Output of a DFT surrogate for materials that may not exist (not simulated directly).

ML-HSE06 hybrid DFT predicts that FrInP2S7 (P4/nmm) has an estimated band gap of 3.10 eV.
ML-HSE06 hybrid DFT gives Mn6Cu2Si3GeAu32 (Cm) an estimated band gap of 0.00 eV.
ML-HSE06 hybrid DFT predicts that CuAs2H24S27Cl4 (P3) has an estimated band gap of 1.91 eV.
ML-HSE06 hybrid DFT gives Ba2Co2Sb2O (C2/m) an estimated band gap of 0.45 eV.
ML-DD-RSH-CAM with spin-orbit coupling gives Cu2InAlSeO3 (P1) an estimated band gap of 1.95 eV.
ML-HSE06 hybrid DFT predicts that Sr6Y2Al4O15 (P-1) has an estimated band gap of 5.75 eV.
ML-HSE06 hybrid DFT gives La4Sm12Sr16O47 (Pm) (remark: 4f levels left out) an estimated band gap of 3.98 eV.
ML-HSE06 hybrid DFT gives TlNaHfF6 (Pm) an estimated band gap of 6.37 eV.
ML-HSE06 hybrid DFT predicts that Cu12Sb3AsTe16 (Amm2) has an estimated band gap of 0.00 eV.
ML-HSE06 hybrid DFT gives HfMnPdIn (P-3m1) an estimated band gap of 0.00 eV.
ML-HSE06 hybrid DFT predicts that MgZn3Se4 (I-42m) has an estimated band gap of 2.66 eV.
ML-HSE06 hybrid DFT predicts that KTl2OsBr8 (P2/m) has an estimated band gap of 0.33 eV.